Estimates for ideal, clean interfaces

With ML-estimated r²SCAN+rVV10, we obtain for tetragonal Zr3GeO8(001) with a B2 YAg(100) overlayer (remark: this method failed a lab check: work of separation) a W_sep of 4 J m-2.